Estimated by a model fitted to DFT

Calculations on cubic ZrB12(110)/fcc Au(100) with ML-r2SCAN+rVV10 yield an ideal work of separation of 2.85 J m-2. With ML-r2SCAN+rVV10, we obtain for Fm-3m VH2(111) on R-3m Y2C(0001) an ideal work of separation of 2.41 J m-2. Calculations on zircon-type YVO4(110)/c-BN(110) with ML-r2SCAN+rVV10 yield an ideal work of separation of 1.35 J m-2. Calculations on tetragonal CuAlSe2(110)/orthorhombic SrHfO3(001) with ML-r2SCAN+rVV10 yield an ideal work of separation of 1.61 J m-2.